LiMg2GaTe4 [I-42m] was studied in ML-r2SCAN and r2SCAN+rVV10, where its εs equals 8.0.

Within ML-r2SCAN and r2SCAN+rVV10, Sr3InCuSnSe13 [I-4] is found to have an εs of 17.1.

Within ML-r2SCAN and r2SCAN+rVV10, ordered Mg0.75Cd0.25S [P-43m] is found to have an εs of 6.8.

Mg2CuO3 [Immm] was studied in ML-PBEsol+U, where its εs equals 12.9.

K2Ba3MgPa2O10 [Immm] was studied in ML-r2SCAN meta-GGA, where its εs equals 20.2.

ordered Cd0.5Zn0.5S2 [P2_1/c] was studied in ML-HSEsol, where its εs equals 10.9.

Within ML-r2SCAN meta-GGA, AcB3O6 [Ibam] is found to have an εs of 8.6.

Li5SiHgSbSe4 [Pnma] was studied in ML-r2SCAN meta-GGA, where its εs equals 12.6.

ordered Mg0.25Zn0.75Te [I-42d] was studied in ML-HSEsol, where its εs equals 9.1.

Within ML-r2SCAN+U and HSE06, MgRh2O4 [I4_1/amd] is found to have an εs of 8.8.

NaSnH8C2N6 [P2_1/c] was studied in ML-r2SCAN and r2SCAN+rVV10, where its εs equals 5.34.

Within ML-r2SCAN meta-GGA, ZnInPTe [R3m] is found to have an εs of 12.0.

Within ML-r2SCAN meta-GGA, Lu2ZrO5 [I-4m2] is found to have an εs of 13.9.

Within ML-r2SCAN meta-GGA, Al4C2TeS [I-4] is found to have an εs of 11.0.

Cd2ZnSe2S [Cmc2_1] was studied in ML-r2SCAN and r2SCAN+rVV10, where its εs equals 9.4.

KGaOS [Cmcm] was studied in ML-r2SCAN+U and HSE06, where its εs equals 8.5.

Within ML-r2SCAN meta-GGA, K2ZrW3O12 [R-3m] is found to have an εs of 53.0.

Sc2Se2Te [Immm] was studied in ML-r2SCAN meta-GGA, where its εs equals 24.2.

NaTlRhMo2O3(PO4)3 [Pmmn] was studied in ML-r2SCAN+U and HSE06, where its εs equals 10.6.

Within ML-r2SCANh, K8Rb4Ce3Pu9Se8S16 [P4bm] is found to have an εs of 13.1.

Within ML-r2SCAN+U, Cu2Ni2Mo3O12 [C2/c] is found to have an εs of 10.3.

Zn4Ge8O17(BO3)2 [P1] was studied in ML-r2SCAN meta-GGA, where its εs equals 6.02.

Within ML-r2SCAN+U+rVV10, with HSE06's ε∞, Li3FeO3 [Pnma] is found to have an εs of 8.8.

Within ML-r2SCAN meta-GGA, LaSc2GaO6 [Ia-3d] is found to have an εs of 21.7.

Within ML-r2SCAN meta-GGA, Ho2CF2 [P-3m1] is found to have an εs of 27.1.

Within ML-PBE0, Ra2LuNbO6 [P-3m1] is found to have an εs of 43.5.

Cs2PdSe3 [P2_1/m] was studied in ML-r2SCAN and r2SCAN+rVV10, where its εs equals 10.3.

SrSeSi4O10 [P4/ncc] was studied in ML-r2SCAN+U and HSE06, where its εs equals 6.34.

Within ML-r2SCAN meta-GGA, Sr4Zr3Ti3O16 [I-4m2] is found to have an εs of 131.

Lu4Mg6CuRu2O17 [C222] was studied in ML-r2SCAN and HSE06, where its εs equals 12.9.

Within ML-r2SCAN meta-GGA, Sr3AlBi3B2S12 [P21] is found to have an εs of 22.1.

Within ML-r2SCAN meta-GGA, CsY(SeO4)2 [I-4] is found to have an εs of 10.7.